Values estimated by a neural network for possibly hypothetical materials (not first-principles results):

Task: estimate the ML-DFT-r2SCAN result for a dilute Co dopant in A15 tungsten.
Answer: solution energy relative to the elemental solute 0.76 eV

Task: estimate the ML-r2SCAN with HSE06's shift result for a-Ge47Sb13Te40 (at.%) (remark: a learned potential made the glass; this method failed a lab check).
Answer: estimated Tauc gap 0.34 eV

Q: What does ML-DFT-r2SCAN give for AgCu2GeF8 (P-1)?
A: The formation energy per atom is -1.94 eV/atom.

Q: What does ML-DFT-HSE06 give for O at the Te position (O_Te) in MgCd4Te5 (I-4m2) (remark: further charges may be stable)?
A: The (+1/0) CTL above the VBM is 0.01 eV.

Q: What does ML-DFT-r2SCAN give for amorphous Zn85Lu15 oxide (remark: a learned potential made the glass)?
A: The static relative permittivity is 12.9.

Q: What does ML-r2SCAN+rVV10 give for a (010) slab of Hg2I3Br (Cm)?
A: The specific surface energy is 0.18 J m⁻².

Task: estimate the ML-r2SCAN+rVV10 with HSE06 band edges result for monolayer SnS on HfSiS (remark: this method failed a lab check).
Answer: φ_Bn 1.60 eV

Q: What does ML-DFT-r2SCAN give for a (0001) slab of Ca4Al2CN (P-3m1)?
A: The DFT-r2SCAN adsorption energy of atomic hydrogen is -0.90 eV.

Task: estimate the ML-HSE06 on a learned potential's paths result for Eu migration by the interstitial mechanism in Eu4OI6 (P63mc) (charge: 2, path: the easiest).
Answer: activation barrier for hopping 1.90 eV

Task: estimate the ML-RPBE result for a (10-1) slab of Y2Ti9Mn6Ga13Cu2 (P2/m).
Answer: ΔE_ads(OH) at the RPBE level -1.56 eV

Q: What does ML-r2SCAN+rVV10 give for the (112) surface of HAsTeO5 (P21/c)?
A: The E_vac − E_VBM is 7.48 eV.

Q: What does ML-r2SCAN+rVV10 with HSE06 band edges give for Al(111) on Ti-ended PbTiO3(100) (tetragonal perovskite structure)?
A: The φ_Bn is 0.43 eV.

Task: estimate the ML-DFT-r2SCAN result for the (001) surface of Rh3Pd2B2 (C2/m).
Answer: vacuum work function 4.75 eV

Task: estimate the ML-r2SCAN with HSE06's shift result for a-Al0.83Zr0.17O0.776N0.539 (remark: a learned potential made the glass; this method failed a lab check).
Answer: estimated Tauc gap 3.97 eV

Task: estimate the ML-DFT-r2SCAN result for Co12NiGe9Se16S (Fm-3m).
Answer: shear modulus G 60 GPa

Q: What does ML-DFT-r2SCAN give for Au3Hf/Al2O3 (remark: a learned potential made the glass; this method failed a lab check)?
A: The effective work function of the metal on the dielectric is 4.31 eV.

Task: estimate the ML model of a dielectric-dependent hybrid+SOC result for a LaScO3/PbTiO3 heterostructure grown on Sr0.5Pb0.5TiO3(001) (remark: this method failed a lab check).
Answer: valence band discontinuity ΔE_v (positive if higher in the first layer) -1.04 eV

Q: What does ML-r2SCAN+rVV10 give for cubic ZnSe(110) with a cubic La(111) overlayer, lattice match 2 (remark: this method failed a lab check)?
A: The work of separation (WoS) is 1.86 J m⁻².

Task: estimate the ML-DFT-r2SCAN result for Ba4PbBi2HgO12 (Pmna).
Answer: formation energy per atom -1.86 eV/atom

Task: estimate the ML-r2SCAN+rVV10 result for La6ScSe8 (Fm-3m).
Answer: formation energy per atom -2.25 eV/atom

Q: What does ML-DFT-r2SCAN give for Al2Ti3Ge2O13 (Cmm2)?
A: The shear modulus G is 130 GPa.

Task: estimate the ML-r2SCAN+rVV10 result for KTaTe3 (Pnma).
Answer: shear modulus G 12.1 GPa

Task: estimate the ML-DFT-r2SCAN result for Tc3Cu on amorphous SiO2 (remark: a learned potential made the glass; this method failed a lab check).
Answer: effective work function of the metal on the dielectric 4.11 eV

Task: estimate the ML-r2SCAN and r2SCAN+rVV10 result for AgInSiSe4 (I-4).
Answer: high-frequency dielectric constant 6.76